Rough figures, taken from calculations and perturbed at random.

The predicted impurity segregation energy (interface minus bulk Si0.25Ge0.75) for Sb substituting for Ge or Si at the interface of Ge grown on Si0.25Ge0.75(001) (1.59×10¹⁴ per cm²) (remark: the alloy is an ordered stand-in), using approximate DFT-HSE06, is -0.04 eV.
The short answer is that the approximate r²SCAN with HSE06 band edges Ec − EF at the interface for TiSi on Si(001), with segregated Sc (remark: this method failed its lab check) is 0.2 eV.
Within the approximate PBE0 approximation, the ε(0/+) − Ev for B on Al's site in wurtzite AlN (P63mc) takes the value about 1.30 eV.
Approximate r²SCAN+rVV10 with HSE06 band edges | a vertical Bi2Te3/ZrNI heterostructure of monolayers | conduction band offset Ec(Bi2Te3) − Ec(ZrNI) | -0.60 eV
Note that the approximate r²SCAN with HSE06 band edges Ec − EF at the interface for a CoZn13/Ge (111) Schottky contact (remark: this method failed its lab check) is 0.5 eV.
